Q: What does ML-r2SCAN with HSE06 band edges give for a vacancy on the Ge sublattice (VGe) in AgRb3Ge4 in Pmmn (remark: further charges may be stable)?
A: The transition level above valence band (+1/0) is 0.43 eV.

Task: estimate the ML-HSE06 result for Cd-site Hf (HfCd) in Cd3Se2S in Cc (remark: further charges may be stable).
Answer: transition level above valence band (+1/0) 1.67 eV

Q: What does ML-r2SCAN with HSE06 band edges give for a vacancy on the As sublattice (VAs) in ordered MgSiAs1.5P0.5 in C2 (remark: further charges may be stable)?
A: The transition level above valence band (+1/0) is 0.73 eV.

Q: What does ML-r2SCAN+rVV10 with HSE06 band edges give for interstitial S in SO3 in Pnma (remark: further charges may be stable)?
A: The transition level above valence band (+1/0) is 3.13 eV.